ML estimates for real and hypothetical materials (not calculations)

Calculations on Cu1 Pd1 Sb1 Sc1 in F$\bar{4}$3m with ML-DFT (r2SCAN) yield a cohesive energy with spin-orbit coupling of 4.2 eV/atom.
With ML-r2SCAN+rVV10 shifted to the HSE06 gap, we obtain for C8H6CdBr2N4 in Cmcm an efficiency of an ideal solar cell 0.5 μm thick by direct absorption of 5 %.